Estimated by a model fitted to DFT

Fm-3m Yb(111) on I4/mcm W2B(101) was studied in ML-estimated r2SCAN+rVV10, where its work of separation equals 2.79 J/m².
Within ML-estimated r2SCAN+rVV10, a Sr(001) coating on PdSi(111) (MnP type) (remark: this method has passed no lab check, and failed one on pairs that react) is found to have a work of separation of 2.03 J/m².
Within ML-estimated r2SCAN+rVV10, tetragonal BaTiO3(100) covered by monoclinic HfO2(10-1) is found to have a work of separation of 1.59 J/m².
Within ML-estimated r2SCAN+rVV10, cubic C(100) covered by Hf2N2S(01-11) is found to have a work of separation of 2.3 J/m².
Within ML-estimated r2SCAN+rVV10, P6/mmm YGa2(11-20) on P63/mmc PtSb(10-10) is found to have a work of separation of 1.6 J/m².
a Fe(110) coating on Si-ended V3Si(111) (A15 type) was studied in ML-estimated r2SCAN+rVV10 (remark: this method has passed no lab check, and failed one on pairs that react), where its work of separation equals 4.25 J/m².
Within ML-estimated r2SCAN+rVV10, BeO(10-10) covered by Ca2Sn(100) is found to have a work of separation of 0.91 J/m².
Li(110) on CaTiO3(100) (orthorhombic perovskite structure) was studied in ML-estimated r2SCAN+rVV10 (remark: this method failed a lab check: a work of adhesion's change between two substrates), where its work of separation equals 1.37 J/m².
Within ML-estimated r2SCAN+rVV10, a TiAl(101) coating on VN(110) (rock salt type) (remark: this method has passed no lab check, and failed one on pairs that react) is found to have a work of separation of 3.76 J/m².
Within ML-estimated r2SCAN+rVV10, PtAl(100) covered by TaAs2(20-1) is found to have a work of separation of 1.97 J/m².
a Li(110) coating on GeO2(101) (rutile structure) was studied in ML-estimated r2SCAN+rVV10 (remark: this method failed a lab check: a work of adhesion's change between two substrates), where its work of separation equals 3.55 J/m².
Within ML-estimated r2SCAN+rVV10, triclinic HfZrO4(001) [baddeleyite (001)] covered by trigonal La2O3(01-11) is found to have a work of separation of 1.95 J/m².
Within ML-estimated r2SCAN+rVV10, LaS(100) covered by Mo2GaC(0001) is found to have a work of separation of 2.25 J/m².
SrS(100) covered by BaZnO2(01-12) was studied in ML-estimated r2SCAN+rVV10, where its work of separation equals 1.03 J/m².
Within ML-estimated r2SCAN+rVV10, VIr3(111) covered by Cr3Si(111) is found to have a work of separation of 5.18 J/m².
Within ML-estimated r2SCAN+rVV10, a Cr(110) coating on PtSi(111) (MnP type) (remark: this method has passed no lab check, and failed one on pairs that react) is found to have a work of separation of 3.43 J/m².
I4/mcm W2B(101) on Fm-3m BaF2(110) was studied in ML-estimated r2SCAN+rVV10 (remark: this method failed a lab check: work of separation), where its work of separation equals 0.95 J/m².
YPd3(111) covered by LaPt2(111) was studied in ML-estimated r2SCAN+rVV10, where its work of separation equals 3.2 J/m².
TiAl3(112) covered by Mo2N(100) was studied in ML-estimated r2SCAN+rVV10, where its work of separation equals 3.24 J/m².
Sm2O2Se(01-11) covered by NiB(111) was studied in ML-estimated r2SCAN+rVV10 (remark: this method failed a lab check: work of separation), where its work of separation equals 1.35 J/m².
Within ML-estimated r2SCAN+rVV10, Ge(100) covered by ScVO4(101) is found to have a work of separation of 0.62 J/m².
Si3Ge(112) [diamond structure (110)] covered by TiGa3(112) was studied in ML-estimated r2SCAN+rVV10 (remark: this method failed a lab check: work of separation), where its work of separation equals 2.31 J/m².
BaO(100) covered by TiH2(101) was studied in ML-estimated r2SCAN+rVV10 (remark: this method failed a lab check: work of separation), where its work of separation equals 0.6 J/m².
Within ML-estimated r2SCAN+rVV10, a W(110) coating on Pd-ended PdCoO2(0001) (delafossite type) (remark: this method has passed no lab check, and failed one on pairs that react) is found to have a work of separation of 6.04 J/m².
Within ML-estimated r2SCAN+rVV10, CoGe(110) covered by Ni2B(110) is found to have a work of separation of 3.58 J/m².
a Li(110) coating on TiSi2(001) (C54 structure) was studied in ML-estimated r2SCAN+rVV10 (remark: this method has passed no lab check, and failed one on pairs that react), where its work of separation equals 1.73 J/m².
Within ML-estimated r2SCAN+rVV10, BaSrTi2O6(100) [perovskite (110)] covered by GdGaO3(001) is found to have a work of separation of 3.03 J/m².
Within ML-estimated r2SCAN+rVV10, SrCaGe(100) covered by TmMg(100) (remark: this method failed a lab check: work of separation) is found to have a work of separation of 1.28 J/m².
zinc-blende BN(110) covered by HfMo2(100) was studied in ML-estimated r2SCAN+rVV10 (remark: this method failed a lab check: work of separation), where its work of separation equals 2.68 J/m².
Within ML-estimated r2SCAN+rVV10, F-43m GaP(110) on I41/a BaMoO4(001) is found to have a work of separation of 0.47 J/m².
CuS(0001) covered by K(110) was studied in ML-estimated r2SCAN+rVV10, where its work of separation equals 1.39 J/m².
Rb2Se3(010) covered by t-HfO2(001) was studied in ML-estimated r2SCAN+rVV10, where its work of separation equals 0.49 J/m².